Provenance: each value below was estimated by a machine-learned model emulating the named method, and none was calculated or measured. Some random noise has been added.

The ML-estimated r2SCAN data give the segregation energy (minimum dopant energy over interface sites minus its energy within the semiconductor) for Zn occupying one Si site at an interface site in the VSi2/SiGe(001) stack (remark: an idealized interface) as about -0.9 eV.
With ML-estimated HSE06, the defect-pair binding energy (all species neutral, positive for attraction) for the H-on-P substitution directly beside one Sb atom in place of a host P atom in InP (F-43m) is 0.6 eV.
With the ML-estimated r2SCAN+rVV10 functional, the relaxed separation work (lower of the values for leaving the impurity on the film or on the substrate) for the Pd(111)/S-ended Ti2SC(0001) (211 MAX structure) stack with Al at a dose of 3.2e14 cm^-2 between the layers (remark: this method has passed no lab check, and failed one on pairs that react) works out to about 2.03 J/m².
In ML-estimated r2SCAN, the separation energy per unit area (after relaxation, impurity kept on the side that minimizes the energy) associated with an interface holding 14.2 atoms of S per square nanometre between La(111) and B-ended Ta2B(001) (CuAl2 structure) (remark: not checked against measurements) is 0.03 J/m².
With ML-estimated HSE06, the pair binding energy (energy of the isolated neutral defects minus that of the neutral pair) for C on a host lattice site and one Pd atom in place of a host Si atom on neighbouring sites in silicon is 0.98 eV.
Using ML-estimated r2SCAN+rVV10, we find that the relaxed adhesion energy (work per area to split the interface, minimized over which surface keeps the impurity) for the interface between Au(001) and Ta2B(101) (CuAl2 structure) containing Cr at a dose of 1.3e15 cm^-2 (remark: this method has passed no lab check, and failed one on pairs that react) is 3.9 J/m².
ML-estimated r2SCAN puts the best-site segregation energy for one Ni atom in an interstitial position at an interface site in the W/SiGe(001) stack (remark: an idealized interface) at -2.3 eV.
Turning to Nb3Ge on Ge(110) with Bi on a host lattice site at the interface (remark: an idealized interface), the ML-estimated r2SCAN solute segregation energy (energy with the dopant at its preferred interface site less that with it in the semiconductor) amounts to -1.4 eV.
The ML-estimated r2SCAN number for the segregation energy per atom (most stable interface position minus a position inside the semiconductor) of substitutional Bi on the Si site where Zn meets Si(111) (remark: an idealized interface) is about -1.8 eV.
The ML-estimated r2SCAN data give the segregation energy (energy change on moving the dopant from inside the semiconductor to its most stable interface site) for Sb substituting for Si sitting between the Mo8P5 (relaxed from COD 1527600) film and the Si(111) surface (remark: an idealized interface) as about -1.3 eV.
What does ML-estimated HSE06 give for the neutral complex binding energy of a complex of substitutional Fe on the Si site and a single Ta interstitial at nearest-neighbour separation in SiGe (F-43m)? about 2.6 eV.
